ML estimates for possibly hypothetical materials.

[ML-r2SCAN with HSE06 band edges] ScCu contact to Ge(100) (remark: this method failed a lab check): electron barrier = 0.23 eV
[ML-r²SCAN] BaCa2La2Zn2Sn (space group P-3): formation energy = -0.37 eV/atom
[ML-r²SCAN] Mg2Au on AlGaSb2(001): interface energy = 0.45 J/m²
[ML-r2SCAN, quasi-harmonic to first order] Al2Fe4As3Au7 (space group P6mm): mean linear thermal expansion at 300 K by r2SCAN = 14.5 10⁻⁶/K
[ML-r2SCAN+rVV10 with HSE06 band edges] Pm-3m LuMg(100) on Fm-3m KH(100) (remark: this method failed a lab check): electron barrier = 0.47 eV
[ML-r2SCAN+U] lithium nickel oxide (Li2Ni6O7) (space group R-3m) (remark: without LO-TO splitting): highest zone-center phonon = 579 cm-1
[ML-HSE] lithium tantalum niobium oxide (Li2TaNbO6) (space group P4mm): estimated band gap = 3.40 eV
[ML-r²SCAN] CuSi3 on ZrO2 (remark: a learned potential made the glass): unrelaxed work of separation = 1.90 J/m²
[ML-r²SCAN] Nb2CO (space group P63/mmc), C and O on each other's sites, charge: 0: energy to exchange two nearby atoms = 0.24 eV
[ML-GGA-PBEsol] NbGeTe (space group P4/nmm), (001)-oriented surface: work function = 4.57 eV
[ML-r²SCAN] amorphous SiO2/HfO2 with a mixed-oxide dipole layer (75% Mg, 25% P) (remark: a learned potential made the glass; this method failed a lab check; the HfO2 is largely crystalline): threshold shift = -0.314 V
[ML-HSE] CsSr8Ta3I12O10 (space group Cmcm), Cl_O (remark: further charges may be stable): transition level above valence band (+1/0) = 2.66 eV
[ML-r²SCAN] V2Nb3 (space group I4/mmm), (301) surface: work function = 4.58 eV
[ML-r²SCAN] Li7Y2N3Cl4 (space group R-3m): electron effective mass = 0.75 m_e
[ML-r²SCAN] Nb4W3 intermetallic (space group R-3m), (11-20)-oriented surface: work function = 4.64 eV
[ML-r²SCAN] TiNb2MoC4 (space group P21/m): estimated band gap = 0.00 eV